Estimates from a network trained on simulations (not simulated directly):

With ML-r2SCAN+rVV10, we obtain for amorphous Y0.4Zr0.37Ti0.23Ox (remark: a learned potential made the glass) a Young's modulus of 126 GPa.

Calculations on Al0.1875Ga0.8125As0.6875Sb0.3125/In0.25Al0.75As0.5625P0.4375 on GaAs(001) with ML-HSE06 with spin–orbit coupling (remark: this method failed a lab check) yield a hole barrier from the first layer into the second of 1.0 eV.

With ML-r²SCAN, we obtain for monoclinic ordered Na1.5Li1.5SbS4 (space group C2) a mean electron mass of 1.2 electron masses.

With ML-r²SCAN, we obtain for orthorhombic Dy2SiS5 (space group Pbam) an electronic permittivity of 7.8.